Surrogate-model predictions

1. film of Co₂AlSi₂(112̄0) on platinum(111): ML-predicted r2SCAN+rVV10 work of interfacial separation 4.3 J m-2
2. I4/mcm CuAl2(211) on Fm-3m Co(100): ML-predicted r2SCAN+rVV10 work of interfacial separation 4.2 J m-2
3. Pm-3m VTc(100) on P213 RhSi(100): ML-predicted r2SCAN+rVV10 work of interfacial separation 4.3 J m-2
4. film of Cr₅B₃(101) on Ba₃P₄(010): ML-predicted r2SCAN+rVV10 (remark: this method failed a lab check: work of separation) work of interfacial separation 2.2 J m-2
5. Al₃Sc(111) on a tungsten carbide-structured tantalum nitride (101̄0) substrate: ML-predicted r2SCAN+rVV10 (remark: this method has passed no lab check, and failed one on pairs that react) work of separation (WoS) 2.1 J m-2
6. film of tantalum monoboride (111) on YGe(111): ML-predicted r2SCAN+rVV10 work of interfacial separation 3.4 J m-2
7. film of gallium arsenide (100) on BaZrN₂(001): ML-predicted r2SCAN+rVV10 work of interfacial separation 1.4 J m-2
8. I4/mmm NbPd3(101) on P42/mnm IrO2(101): ML-predicted r2SCAN+rVV10 work of interfacial separation 5.4 J m-2
9. film of dimolybdenum nitride (101) on potassium iodide (100): ML-predicted r2SCAN+rVV10 (remark: this method failed a lab check: work of separation) work of interfacial separation 0.5 J m-2
10. I4/mmm Pt2Si(101) on Pm-3n V3Sn(111): ML-predicted r2SCAN+rVV10 work of interfacial separation 4.1 J m-2
11. P-4m2 InGaSb2(001) [zincblende (100)] on I4/mmm SnF4(001): ML-predicted r2SCAN+rVV10 work of interfacial separation 0.4 J m-2
12. film of Ti₅Se₄(100) on yttrium diboride (112̄0): ML-predicted r2SCAN+rVV10 work of interfacial separation 1.2 J m-2